Output of a DFT surrogate for known or invented materials.

Q: What does ML-HSE06 give for the (010) surface plane of ZnP6ON10 in #12 (from the bulk band edges)?
A: The ionization potential is 7.26 eV.

Q: What does ML-r2SCAN+rVV10 give for Hf32.2Zr7.1O25.5N35.3 glass (remark: a learned potential made the glass)?
A: The per-atom formation energy is -2.54 eV atom⁻¹.

Task: estimate the ML-r2SCAN+rVV10 result for the (110) surface plane of SrSe in #225 (from the bulk band edges).
Answer: ionization potential 4.85 eV

Q: What does ML-r2SCAN give for the (001) surface plane of Hf7Si6IrI2O28 in #4?
A: The specific surface energy is 0.80 J m⁻².

Q: What does ML-HSE06 give for Na2RbYBr6 in #146?
A: The estimated band gap is 5.75 eV.

Task: estimate the ML-r2SCAN, from the Fermi surface result for ZrPtGa in P-6m2.
Answer: mean plasma frequency 4.87 eV

Q: What does ML-HSE06 give for ZnBeI4 in #23?
A: The estimated band gap is 4.14 eV.

Q: What does ML-r2SCAN give for Sr6Ca3Mg3Al2P10 in #2?
A: The valence-band hole effective mass is 0.96 mₑ.

Q: What does ML-r2SCAN+rVV10 give for Ag8Rh7AsS16 in #8?
A: The shear modulus G is 22.8 GPa.

Task: estimate the ML-r2SCAN result for a neutral O vacancy in Na7V8O24 in P2 (O-rich).
Answer: formation energy -0.16 eV

Task: estimate the ML-r2SCAN, quasi-harmonic to first order result for Ba4Bi25O40 in #10.
Answer: r²SCAN orientation-averaged coefficient of linear thermal expansion at 300 K 12.0 ppm/°C

Q: What does ML-r2SCAN+rVV10 give for Y23.4Hf15.6O50.7N10.4 glass (remark: a learned potential made the glass)?
A: The mass density is 6.91 g/cm3.

Task: estimate the ML-r2SCAN result for Tb5Ag2Bi in #140 (remark: 4f levels left out).
Answer: estimated band gap 0.00 eV

Q: What does ML-r2SCAN+rVV10 give for the Ir (111)/K2Se (111) interface (remark: this method failed a lab check)?
A: The work of separation W_sep is 0.65 J m⁻².

Q: What does ML-r2SCAN give for non-crystalline zirconium-aluminum-phosphorus (72 at.% Zr, 6 at.% Al and 22 at.% P) (remark: a learned potential made the glass)?
A: The mass density is 6.04 g/cm3.

Task: estimate the ML-HSE06 result for the (10-12) surface plane of Be5Zn3Cd2Se10 in #164 (from the bulk band edges).
Answer: ionization potential 5.96 eV

Task: estimate the ML-r2SCAN+rVV10 with HSE06 band edges result for a Ni (001)/CaTiO3 (100) stack.
Answer: φ_Bn 0.25 eV

Task: estimate the ML-r2SCAN result for Ho3Au3Sb4 in I-43d (temperature: 300).
Answer: isotopically pure average lattice thermal conductivity at 300 K (r2SCAN, BTE) 1.26 W/m-K

Q: What does ML-HSE06 + spin-orbit coupling give for the InAs/AlGaAs (Al content 87.5%) heterojunction, coherently strained to (001)-oriented GaAs (remark: this method failed a lab check)?
A: The ΔE_c (Al0.875Ga0.125As relative to InAs) is 0.83 eV.

Task: estimate the ML-HSE06 result for GaTlU2O8 in I-4.
Answer: estimated band gap 2.80 eV

Task: estimate the ML-r2SCAN with HSE06 band edges result for the ZrCr2/CdS (0001) interface (remark: this method failed a lab check).
Answer: φ_Bn -0.28 eV

Task: estimate the ML-HSE06 result for SnTa4Nb4O21 in #13.
Answer: high-frequency dielectric constant 5.02

Task: estimate the ML model of a dielectric-dependent hybrid + spin-orbit coupling result for the β-Al0.25In0.5Ga1.25O3/β-Al0.75In0.5Ga0.75O3 heterojunction, coherently strained to (010)-oriented β-Al0.5Ga1.5O3 (remark: this method failed a lab check).
Answer: ΔE_c (β-Al0.75In0.5Ga0.75O3 relative to β-Al0.25In0.5Ga1.25O3) 0.27 eV

Q: What does ML-r2SCAN give for Ti7MnGe3O22 in #38 (at T = 300 K)?
A: The lattice contribution to thermal conductivity in the isotopically pure limit is 9.7 W/m-K.

Task: estimate the ML-HSE06 + spin-orbit coupling result for In0.0625Al0.9375N/In0.125Al0.5Ga0.375N on AlN(10−10) (remark: this method failed a lab check).
Answer: ΔE_c (In0.125Al0.5Ga0.375N relative to In0.0625Al0.9375N) -0.76 eV

Task: estimate the ML-r2SCAN result for crystalline HfMoC2/HfO2, interfacial oxygen 2 nm⁻² (remark: a learned potential made the glass; this method failed a lab check).
Answer: gate electrode EWF 4.22 eV

Q: What does ML-r2SCAN+rVV10 give for LaSc(BO3)2 in #2?
A: The valence-band hole effective mass is 2.53 mₑ.

Q: What does ML-PBEsol give for Mg10MnPd12Rh in #139?
A: The room-temperature resistivity is 7.4 micro-ohm cm.

Q: What does ML-r2SCAN give for the La3Sn7/CdZnTe2 (001) interface?
A: The interface energy is -0.44 J m⁻².

Task: estimate the ML-r2SCAN result for NiSc4N3 in #99.
Answer: shear modulus G 110 GPa

Task: estimate the ML-r2SCAN with HSE06's shift result for Zr-Ca-Zn-Na-O glass (cation ratio Zr:Ca:Zn:Na = 58:18:12:12) (remark: a learned potential made the glass; this method failed a lab check).
Answer: estimated Tauc gap 5.15 eV

Task: estimate the ML-r2SCAN result for Ti3Al14In3Au4 in #5.
Answer: ħω_p 2.90 eV